Surrogate-model predictions

* CsCl-type SmRh (110) on top of cubic iron (111): estimated r2SCAN+rVV10 work of separation W$_{sep}$ 3.43 J m-2
* Pnma Cr3C(001) on Pmn21 WTe2(001): estimated r2SCAN+rVV10 work of separation W$_{sep}$ 1.84 J m-2
* cubic PdCu$_3$ (111) on top of CsCl-type TmTl (100): estimated r2SCAN+rVV10 work of separation W$_{sep}$ 3.12 J m-2
* R-3m NaErS2(10-14) on P4/nmm LaOCl(001): estimated r2SCAN+rVV10 work of separation W$_{sep}$ 0.7 J m-2
* I4/mmm ZrH2(112) on P-3m1 Ti2O(01-11): estimated r2SCAN+rVV10 work of separation W$_{sep}$ 2.15 J m-2
* copper (111)/lanthanum scandate (001) (orthorhombic perovskite type) interface: estimated r2SCAN+rVV10 (remark: this method failed a lab check: a work of adhesion's change between two substrates) work of separation W$_{sep}$ 1.21 J m-2
* Fm-3m YSe(100) on P63/mmc VP(10-10): estimated r2SCAN+rVV10 work of separation W$_{sep}$ 1.66 J m-2
* R-3m NaHF2(01-12) on Fm-3m SrSe(100): estimated r2SCAN+rVV10 work of separation W$_{sep}$ 0.43 J m-2
* Fm-3m Pt(111) on P63/mmc Cd(0001): estimated r2SCAN+rVV10 work of separation W$_{sep}$ 2.93 J m-2
* cubic LaRu$_2$ (111) on top of monoclinic magnesium metavanadate (001): estimated r2SCAN+rVV10 (remark: this method failed a lab check: work of separation) work of separation W$_{sep}$ 2.33 J m-2
* tetragonal Nb$_5$Ge$_3$ (110) on top of chalcopyrite copper indium telluride (110): estimated r2SCAN+rVV10 (remark: this method failed a lab check: work of separation) work of separation W$_{sep}$ 2.26 J m-2
* tetragonal copper dialuminide (101) on top of tetragonal PdHg (101): estimated r2SCAN+rVV10 work of separation W$_{sep}$ 2.47 J m-2